Estimates, from a fitted model

What's the ML-estimated lattice thermal conductivity of cubic ErCoSb [F-43m]? It's 3.49 W m⁻¹ K⁻¹.

Li2ZnHg3GeSe7? ML-estimated band gap is 1.44 electron volts.

Na2N4O11 is known to have a room-temperature ML-estimated enthalpy of formation of -0.61 eV atom⁻¹.

The ML-estimated lattice thermal conductivity of PGeFe2 is 6.4 W/mK.

This thesis concerns Ca4P2S, which has an ML-estimated forbidden gap of 2.0 electronvolts.

RT ML-estimated band gap of K2NbCuO4: 2.85 electron volts

At room temperature the ML-estimated band gap of Sr5Co3B3O9F10 is approximately 2.7 electron-volts.

Hi all, just a reminder that the ML-estimated Young's modulus of Ce3Ga is 57 GPa.

The ML-estimated thermal conductivity of EuO4Te (Pbcm) is 4.79 W/(m K).

Right, the ML-estimated fundamental gap of Bi3GaO6 is 3.02 eV.

The ML-estimated melting point T_m of Mn3Bi2 is generally given as 888 K.

MnHCl has an ML-estimated formation enthalpy that is -0.95 eV/atom.

IIRC the ML-estimated thermal conductivity of Ag2As1.8P0.2CuO7 is around 1.92 W/(m K).

In contrast, Cr2Sb4S9 has an ML-estimated band gap energy of 0.83 eV.

Short answer: ML-estimated band gap energy of ErPSe4 is 1.9 eV.

yeah Te1.9W0.1As2O9 has an ML-estimated band-gap energy of 3.75 eV